Machine-learning estimates, not calculations

compound & method & remark & result \\
\hline
Fm-3m HfB12(100) on Fm-3m NbC(100) & ML-predicted r2SCAN+rVV10 & - & work of separation (WoS) 3.18 J m⁻² \\
lead(111)–platinum silicide (111) (MnP type) interface & ML-predicted r2SCAN+rVV10 & this method has passed no lab check, and failed one on pairs that react & interfacial cleavage energy 1.46 J m⁻² \\
I4/mcm Ba3SiO5(001) on I41/a SrZnF4(101) & ML-predicted r2SCAN+rVV10 & - & work of separation (WoS) 1.16 J m⁻² \\
niobium(111)/Sb2TeSe2(0001) stack & ML-predicted r2SCAN+rVV10 & this method failed a lab check: work of separation & work of separation (WoS) 2.86 J m⁻² \\
Cmcm ZrGe2(010) on Fm-3m Co(100) & ML-predicted r2SCAN+rVV10 & - & work of separation (WoS) 3.67 J m⁻² \\
magnesium(0001)/platinum silicide (101) stack & ML-predicted r2SCAN+rVV10 & - & work of separation (WoS) 2.54 J m⁻² \\
YMg(100)/silver iodide (110) stack & ML-predicted r2SCAN+rVV10 & this method failed a lab check: work of separation & work of separation (WoS) 1.82 J m⁻² \\
tantalum triselenide (001)/NdMg2(110) stack & ML-predicted r2SCAN+rVV10 & - & work of separation (WoS) 1.93 J m⁻² \\
P42/mnm RuO2(100) on Cmcm CaAg(001) & ML-predicted r2SCAN+rVV10 & - & work of separation (WoS) 2.8 J m⁻² \\
Ti2AlN(0001)/lanthanum antimonide (100) stack & ML-predicted r2SCAN+rVV10 & - & work of separation (WoS) 2.38 J m⁻² \\
nickel monoboride (010)/praseodymium hexaboride (111) stack & ML-predicted r2SCAN+rVV10 & - & work of separation (WoS) 2.05 J m⁻² \\
tin selenide (010) (Cmcm)/bismuth indate (110) stack & ML-predicted r2SCAN+rVV10 & - & work of separation (WoS) 0.48 J m⁻² \\